ZnB2Se2S2 [P1, triclinic] was studied in ML-DFT (r2SCAN), where its maximum shear piezoelectric charge constant equals 3.02 pC/N. Within ML-DFT (r2SCAN), BiYO3 [R3m] is found to have a maximum shear piezoelectric charge constant of 52 pC/N. CdSi2 [I4122, tetragonal] was studied in ML-DFT (r2SCAN), where its maximum shear piezoelectric charge constant equals 2.53 pC/N. Within ML-r²SCAN+rVV10 and r²SCAN, Li6Si3Hg3Se6S2O4 [P1, triclinic] is found to have a maximum shear piezoelectric charge constant of 21.8 pC/N. Within ML-DFT (r2SCAN), Bi2P4O13 [C2221, orthorhombic] is found to have a maximum shear piezoelectric charge constant of 4.3 pC/N. Within ML-DFT (r2SCAN), Li2BrF3 [P213] is found to have a maximum shear piezoelectric charge constant of 4.1 pC/N. RaGe4O9 [Pna21, orthorhombic] was studied in ML-r²SCAN+rVV10 and r²SCAN, where its maximum shear piezoelectric charge constant equals 2.03 pC/N. Within ML-r²SCAN+rVV10 and r²SCAN, Ba3Sr3Cd4Sb6P2 [Cmc21] is found to have a maximum shear piezoelectric charge constant of 6.5 pC/N. SrLaFeMoO6 [Pc] was studied in ML-r²SCAN+U and HSE06, where its maximum shear piezoelectric charge constant equals 3.9 pC/N. FeVIrO6 [P42nm, tetragonal] was studied in ML-r²SCAN+U and HSE06, where its maximum shear piezoelectric charge constant equals 7.9 pC/N. IrNb(PO4)3 [Cm, monoclinic] was studied in ML-r²SCAN and HSE06, where its maximum shear piezoelectric charge constant equals 6.2 pC/N. Cs2ScAl2BiO7 [I-4, tetragonal] was studied in ML-DFT (r2SCAN), where its maximum shear piezoelectric charge constant equals 20.6 pC/N. Within ML-DFT (r2SCAN), Cd3BeO4 [Pmn21, orthorhombic] is found to have a maximum shear piezoelectric charge constant of 27.3 pC/N. Within ML-r²SCAN+U and HSE06, Ca3TiNb4ZnGe3O24 [P42nm] is found to have a maximum shear piezoelectric charge constant of 18.9 pC/N. Cu2GaBS4 [P4mm, tetragonal] was studied in ML-r²SCAN+rVV10 and r²SCAN, where its maximum shear piezoelectric charge constant equals 1.96 pC/N. Within ML-DFT (r2SCAN), BaCa2AgSbSe7 [Cm, monoclinic] is found to have a maximum shear piezoelectric charge constant of 31.7 pC/N. Ca2ZnSbAs [Cmc21, orthorhombic] was studied in ML-r²SCAN+rVV10 and r²SCAN, where its maximum shear piezoelectric charge constant equals 12.5 pC/N. BaCaMgSb2 [Cmc21] was studied in ML-r²SCAN+rVV10 and r²SCAN, where its maximum shear piezoelectric charge constant equals 15.3 pC/N. Zn2Hg3PSe6S [Cm, monoclinic] was studied in ML-r²SCAN+rVV10 and r²SCAN, where its maximum shear piezoelectric charge constant equals 19.6 pC/N. Sn2HF3 [P213, cubic] was studied in ML-DFT (r2SCAN), where its maximum shear piezoelectric charge constant equals 31.9 pC/N. Within ML-r²SCAN+rVV10 and r²SCAN, Ca5OSe4 [I4, tetragonal] is found to have a maximum shear piezoelectric charge constant of 5.6 pC/N. Ba3ZnZrTeO9 [P63mc, hexagonal] was studied in ML-DFT (r2SCAN), where its maximum shear piezoelectric charge constant equals 7.0 pC/N. Within ML-DFT (r2SCAN), HfMo2S2O6 [F222] is found to have a maximum shear piezoelectric charge constant of 5.1 pC/N. Within ML-r²SCAN and HSE06, La13Bi3O24 [C2, monoclinic] is found to have a maximum shear piezoelectric charge constant of 22.1 pC/N. Within ML-r²SCAN+rVV10 and r²SCAN, ZnGaGeAs3 [Cm, monoclinic] is found to have a maximum shear piezoelectric charge constant of 3.9 pC/N. Sc13Gd3O24 [C2, monoclinic] was studied in ML-r²SCAN and HSE06, where its maximum shear piezoelectric charge constant equals 0.55 pC/N. Na2Er2Cu3O7 [Pca21] was studied in ML-r²SCAN and HSE06, where its maximum shear piezoelectric charge constant equals 2.24 pC/N. SrAlF5 [Pca21, orthorhombic] was studied in ML-DFT (r2SCAN), where its maximum shear piezoelectric charge constant equals 12.3 pC/N. Ba3SrNi4F16 [Cm, monoclinic] was studied in ML-DFT (r2SCAN), where its maximum shear piezoelectric charge constant equals 15.3 pC/N. Na3Sc2TiS6 [P63, hexagonal] was studied in ML-r²SCAN+rVV10 and r²SCAN, where its maximum shear piezoelectric charge constant equals 7.4 pC/N. Within ML-DFT (r2SCAN), Fr2Li2HfTe4 [C222, orthorhombic] is found to have a maximum shear piezoelectric charge constant of 6.9 pC/N. Within ML-r²SCAN+rVV10 and r²SCAN, Zr2Zn9Sb6Se19O3 [P21, monoclinic] is found to have a maximum shear piezoelectric charge constant of 9.3 pC/N.